Estimates, from a fitted model

For each compound: ML-estimated energy gap [electron-volts]; ML-estimated atomic volume Ω [Å^3]; ML-estimated highest phonon frequency [cm⁻¹]; ML-estimated total thermal conductivity [W/(m K)]; ML-estimated modulus of rigidity [gigapascals]
Tl6ZnFe9CuS14, 0.81, 22, 405, 1.45, 16
InTe2 [P21/c, no. 14], 0.87, 33, 174, 0.73, 13
CsKSnP2Se6, 2.08, 31, 467, 0.56, 8
Y2Se2.7Te0.3, 1.72, 27, 227, 1.47, 28
Rb3Ag2Bi5S10, 1.13, 27, 272, 0.51, 20
Al2Cd0.8Mg0.2S4, 3.84, 22, 466, 2.05, 23
GdCoO3 [P4mm, no. 99], 1.32, 10.6, 667, 5.6, 90
NaCaGaF6, 9.79, 13.3, 554, 3.70, 26
BaRb2Se11Zr2, 1.69, 30, 290, 0.64, 13
BaGeAs2, 0.85, 28, 275, 2.42, 21
NaIn0.3Ga0.7I4O12, 4.13, 15.0, 842, 1.09, 19
As2Pd0.85Cu0.15O6, 2.16, 10.8, 797, 11.3, 70
Na2ZnBrCl3, 5.43, 26, 310, 0.86, 8
RbInS0.2Se1.8, 2.42, 32, 290, 0.76, 11
InHg4As0.69Br5.31, 2.23, 30, 242, 0.322, 8
K2Nd2Pd3O7, 1.54, 14.8, 584, 2.97, 51
Ga1.27As0.73Se0.15, 1.11, 22, 281, 4.55, 36
Ca0.99Eu0.01Fe12O19, 2.01, 10.3, 693, 6.9, 76
C16H14Ni2.55Ca0.45O12, 3.12, 10.0, 3401, 3.04, 13
Sr3MgSb2O9 [P-3m1, no. 164], 4.27, 12.8, 798, 2.95, 73
CsSVO6, 2.47, 16.2, 1317, 1.59, 17
Li0.4K0.6FeP2O7, 2.62, 12.7, 1233, 3.38, 41
HoNdO3, 5.35, 14.6, 607, 2.18, 73
EuCu2GeO4, 2.13, 13.5, 716, 2.43, 37